Rough figures, taken from calculations and perturbed at random

We ran approximate HSE06 on B on C's site next to F on C's site in 4H-SiC (space group P63mc) and found that its binding energy (positive if they attract) (Fermi level at mid-gap) is 0.77 eV.
We ran approximate HSE06 on P on Si's site next to P on Si's site in HfSiO4 (space group I41/amd) (remark: some electrons of P_Si–P_Si(-6) may be the host's own; P_Si–P_Si(-6) may not be converged; the host may rearrange around P_Si–P_Si(-6); some electrons of P_Si(-3) may be the host's own) and found that its binding energy (positive if they attract) (P_Si(-3) + P_Si(-3) → P_Si–P_Si(-6)) is -0.99 eV.
We ran approximate HSE06 on a Zr atom occupying a Si lattice site neighboring the F interstitial (Zr(Si)–Fᵢ) in alpha-quartz O₂Si (remark: Zr_Si–F_i(+1) can rearrange into a lower defect; Zr_Si–F_i can rearrange into a lower defect; the host may rearrange around Zr_Si–F_i(+1); F_i(+1) can rearrange into a lower defect; F_i can rearrange into a lower defect) and found that its binding energy (positive if they attract) (Zr_Si(0) + F_i(+1) → Zr_Si–F_i(+1)) is 0.75 eV.
We ran approximate HSE06 on a C atom occupying an O lattice site neighboring an In atom occupying a Hf lattice site (CO–InHf) in baddeleyite-type HfO₂ (remark: the host may rearrange around C_O–In_Hf(+2)) and found that its transition level above valence band (+2/0) is 3.31 eV.
We ran approximate HSE06 on a C atom occupying a N lattice site neighboring a N antisite on the O site (CN–NO) in N₂OSi₂ (space group Cmc2₁) and found that its binding energy (positive if they attract) (Fermi level at the conduction band's bottom) is -0.71 eV.
When Zn migration by the vacancy mechanism in In2O3 (space group Ia-3) (bixbyite, on In's site, paired with a vacancy of In, charge -4) is calculated with approximate HSE06 (remark: The guest and the vacancy have formal charges of one sign, so they may repel, and be kept together only by the definition), the migration barrier (in all three dimensions) is 2.05 eV.
When Siᵢ migration in AlN (space group P6₃mc) (wurtzite, 4+ charge state) is calculated with approximate r²SCAN (remark: r2SCAN's barrier changed by +0.40 eV from the smaller supercell to the larger, so it may not be converged in the cell's size), the migration barrier (within the (0 0 1) plane) is 2.7 eV.
We ran approximate HSE06 on Hfᵢ migration in O₄SiZr (space group I4₁/amd) (zircon-type, 2+ charge state) (remark: In r2SCAN a form with the displaced host atom further from the guest, or the host further rearranged, lies up to 0.1 eV below the lowest compact form) and found that its migration barrier (along [0 0 1]) is 0.85 eV.
When diffusion of Zr-site Ta via Zr vacancies in O₂Zr (space group P2₁/c) (monoclinic, 3- charge state) is calculated with approximate r²SCAN, the migration barrier (along [0 0 1]) is 3.15 eV.
When a P atom occupying a Si lattice site neighboring the H interstitial (P(Si)–Hᵢ) in β-N₄Si₃ (space group P6₃/m) is calculated with approximate HSE06, the transition level below conduction band (0/-2) is 1.8 eV.
We ran approximate HSE06 on a Ga atom occupying an Al lattice site neighboring the Al vacancy (GaAl–VAl) in α-Al₂O₃ (space group R3̄c) (remark: Ga_Al–v_Al can rearrange into a lower defect) and found that its transition level above valence band (-1/-2) is 2.29 eV.
We ran approximate HSE06 on a N atom occupying an O lattice site neighboring the Li interstitial (N(O)–Liᵢ) in monoclinic Ga₂O₃ and found that its transition level below conduction band (+1/0) is 2.48 eV.